CuScZrS4(112) surface [Imma, No. 74] | ML-r2SCAN | r2SCAN-calculated chlorine adsorption energy ΔE_Cl: -0.88 eV
Mg4In5Bi [Pmmm] | ML-r2SCAN | shear modulus G: 10.3 GPa
In5As3Sb2 [C2] | ML-HSE06 | estimated VBM–CBM gap: 0.33 eV
Y2Ni2Bi(010) surface [Cmmm, No. 65] | an ML model of the study of adsorption in HSE06 (starting from r2SCAN's structures) | E_ads(Cl) from HSE06: -2.21 eV
Li2MgHfO4 [P2/c, No. 13] | ML-r2SCAN | shear modulus G: 72 GPa
Sr3Mg2Cu2BiPd [R3m, No. 160] | ML-r2SCAN | shear modulus G: 20.2 GPa
1L-phosphorene/In (101) | ML-r2SCAN+rVV10 | unrelaxed separation energy per unit area: 0.51 J/m²
amorphous Ge32P7Te61 | ML-r2SCAN+rVV10 (remark: a learned potential made the glass) | mass density ρm: 5.29 g/cc
Fm-3m DyH2(110) on Fm-3m PbTe(100) | ML-r2SCAN+rVV10 (remark: this method failed a lab check) | work of separation: 1.11 J/m²
PdCeS [P213, No. 198] | ML-PBEsol | estimated VBM–CBM gap: 0.00 eV
SnBiO2F [P21/m, No. 11] | ML-r2SCAN (remark: without LO-TO splitting) | highest-frequency Γ mode without LO–TO splitting: 571 cm^-1
boron nitride [F-43m, No. 216], N vacancy migration, ion charge: -3, path: the easiest | ML-r2SCAN on a learned potential's paths | migration energy ΔEm: 4.61 eV
Pnma SrSnO3(010) on I-42m NiSi3P4(101) | ML-r2SCAN+rVV10 (remark: this method failed a lab check) | work of separation: 1.78 J/m²
Sr3O2 [P21/c, No. 14] | ML-r2SCAN | Drude plasma energy ħΩ_p: 1.43 eV
BaMoO3(211) surface [Pm-3m, No. 221] | ML-r2SCAN | electron work function: 3.22 eV
InAg3 [I4/mmm, No. 139] | ML-r2SCAN | bulk resistivity at room temperature: 5.0 uOhm cm